Surrogate-model predictions for known or invented materials (not first-principles results):

Crystal & Theory & Interfacial energy σ [J m-2] \\
\hline
Fe$_{5}$Si$_{3}$/Si(111), with segregated Se & ML-r²SCAN & 1.25 \\
Gd$_{3}$Si$_{5}$/Ga$_{2}$AsP(001) & ML-r²SCAN & -0.16 \\
Er$_{3}$Si$_{5}$/CdTe(001) & ML-r²SCAN & -0.01 \\
TiSb/AlN(000$\bar{1}$) & ML-r²SCAN & 1.86 \\
Y$_{2}$C/Si(001), with segregated O & ML-r²SCAN & -1.76 \\
MgGa2 on H-terminated diamond(111) & ML-r²SCAN & -0.29 \\
PdSn$_{4}$/ZnSe(001) & ML-r²SCAN & 0.58 \\
ZrW$_{2}$/GaN(000$\bar{1}$) & ML-r²SCAN & -0.77 \\
OsO$_{2}$/GaSb(001) & ML-r²SCAN & -1.77 \\
Rh3Te2 on BP(110) & ML-r²SCAN & 0.98 \\
Zr$_{3}$Ir/N-terminated diamond(111) & ML-r²SCAN & 3.10 \\
Ti$_{2}$Ga/AlAs(001) & ML-r²SCAN & 0.56 \\
La$_{3}$Sn$_{7}$/diamond(111) & ML-r²SCAN & 3.20 \\
HfC/c-BN(110) & ML-r²SCAN & 3.66 \\
Ru2Si on CdZnTe2(110) & ML-r²SCAN & 1.29 \\
Sc/Ge(111) & ML-r²SCAN & -3.30 \\
Pd$_{2}$Ga/CdSe(000$\bar{1}$) & ML-r²SCAN & 0.87 \\
ScGa2 on GaN(0001) & ML-r²SCAN & 0.54 \\
IrSi/α-Ga$_{2}$O$_{3}$(0001) & ML-r²SCAN & 0.73 \\
Nb3Te on GaAs(110) & ML-r²SCAN & 0.58 \\
Mo/BP(001) & ML-r²SCAN & 1.55 \\
YAg/Ga$_{2}$AsSb(110) & ML-r²SCAN & -1.24 \\
Ta$_{2}$Se/Ge(110) & ML-r²SCAN & 0.44 \\
LuSi/diamond(001) & ML-r²SCAN & 3.78 \\